Surrogate-model predictions

According to ML-estimated r2SCAN+rVV10, MAX-phase Zr2InN (0001) covered by tetragonal Nb4N5 (001) has a work of interfacial separation of 3.85 J m-2.
At the ML-estimated r2SCAN+rVV10 level, Pm-3m HoRh(100) on R-3c AlF3(01-12) (remark: this method failed a lab check: work of separation) shows a work of interfacial separation of 1.28 J m-2.
According to ML-estimated r2SCAN+rVV10, rhombohedral NaTmS2 (10-14) covered by tetragonal NbAs (001) (remark: this method failed a lab check: work of separation) has a work of interfacial separation of 1.44 J m-2.
According to ML-estimated r2SCAN+rVV10, C15 YRh2 (110) covered by MAX-phase Ti2AlN (0001) has a work of interfacial separation of 4.6 J m-2.
At the ML-estimated r2SCAN+rVV10 level, cubic Ta3Al2C (100) covered by monoclinic Nb2Se (001) shows a work of interfacial separation of 2.32 J m-2.
At the ML-estimated r2SCAN+rVV10 level, monoclinic ZrS3 (001) covered by rhombohedral ZnTiO3 (10-14) shows a work of interfacial separation of 0.33 J m-2.
According to ML-estimated r2SCAN+rVV10, P21/m Nb2Se3(10-1) on P42/nmc HfO2(100) (remark: this method failed a lab check: work of separation) has a work of interfacial separation of 0.82 J m-2.
According to ML-estimated r2SCAN+rVV10, NaCl-type ErAs (100) covered by NiAs-type RhTe (10-10) has a work of interfacial separation of 0.79 J m-2.
At the ML-estimated r2SCAN+rVV10 level, perovskite YScO3 (110) covered by tetragonal TiSb2 (110) (remark: this method failed a lab check: work of separation) shows a work of interfacial separation of 1.67 J m-2.
According to ML-estimated r2SCAN+rVV10, cubic RuAl (110) covered by D88 Ti5Si3 (10-10) has a work of interfacial separation of 5.03 J m-2.
At the ML-estimated r2SCAN+rVV10 level, Pm-3m SrTl(111) on Fm-3m Rh(111) shows a work of interfacial separation of 2.84 J m-2.
According to ML-estimated r2SCAN+rVV10, orthorhombic GeF2 (101) covered by orthorhombic BaCO3 (100) has a work of interfacial separation of 0.59 J m-2.
According to ML-estimated r2SCAN+rVV10, tetragonal Hf2Si (001) covered by cubic LiZn (100) has a work of interfacial separation of 2.65 J m-2.
At the ML-estimated r2SCAN+rVV10 level, F-43m BeSe(110) on Fdd2 Ag2O3(010) shows a work of interfacial separation of 3.23 J m-2.
According to ML-estimated r2SCAN+rVV10, rhombohedral CuRhO2 (10-14) covered by hexagonal K3P (10-10) has a work of interfacial separation of 1.67 J m-2.
According to ML-estimated r2SCAN+rVV10, rhombohedral Al4C3 (0001) covered by monoclinic Y2Si2O7 (010) has a work of interfacial separation of 1.15 J m-2.
According to ML-estimated r2SCAN+rVV10, rhombohedral IrF3 (10-11) covered by orthorhombic ZrSi (001) (remark: this method failed a lab check: work of separation) has a work of interfacial separation of 3.9 J m-2.
At the ML-estimated r2SCAN+rVV10 level, trigonal ZrSe2 (0001) covered by cubic HfRu (100) (remark: this method failed a lab check: work of separation) shows a work of interfacial separation of 2.26 J m-2.
At the ML-estimated r2SCAN+rVV10 level, cubic Laves phase YPt2 (111) covered by monoclinic Ni5Ge3 (100) shows a work of interfacial separation of 3.43 J m-2.
At the ML-estimated r2SCAN+rVV10 level, tetragonal W5Si3 (100) covered by fcc Co (100) shows a work of interfacial separation of 3.18 J m-2.
At the ML-estimated r2SCAN+rVV10 level, P63/mmc Tc(0001) on R-3m NaYS2(0001) (remark: this method failed a lab check: work of separation) shows a work of interfacial separation of 0.46 J m-2.
At the ML-estimated r2SCAN+rVV10 level, tetragonal CoPt (001) covered by cubic TmMg (100) shows a work of interfacial separation of 4.48 J m-2.
At the ML-estimated r2SCAN+rVV10 level, cubic BN (100) covered by cubic LuS (100) (remark: this method failed a lab check: work of separation) shows a work of interfacial separation of 3.38 J m-2.
According to ML-estimated r2SCAN+rVV10, hexagonal LaCu2 (10-11) covered by fcc Pt (110) has a work of interfacial separation of 4.41 J m-2.